Estimates for ideal, clean interfaces

Fd-3m PrMg2(100) on P63/mmc ZrNi3(0001) / ML-r2SCAN+rVV10 / work of separation 2.9 J/m²
FePd(101)/hexagonal GaN(10-10) / ML-r2SCAN+rVV10 (remark: this method failed a lab check: work of separation) / work of separation 2.2 J/m²